Neural-network predictions for real and hypothetical materials (not first-principles results)

glassy aluminum silicon oxynitride (Si/(Al+Si) = 0.15, N/(N+O) = 0.38)
functional: ML-r²SCAN
remark: a learned potential made the glass
static dielectric constant: 9.0